# Estimates from a network trained on simulations for materials that may not exist

* La6Ni2SSe3 (C2/m): ML-r2SCAN+rVV10 optical dielectric constant (imaginary part, 633 nm) 5.8
* Sc3AsS2 (Immm): ML-r²SCAN optical dielectric constant (imaginary part, 633 nm) 2.2
* Au3Si2 (P-3m1): ML-r²SCAN optical dielectric constant (imaginary part, 633 nm) 23.1
* tetragonal Ga2CuGe (P4/mmm): ML-r²SCAN optical dielectric constant (imaginary part, 633 nm) 27.6